Compound; Space group; Method; Estimated band-gap energy [eV]
BaLaAm2Fe4O10; P-62m; ML-r2SCAN+U; 0.00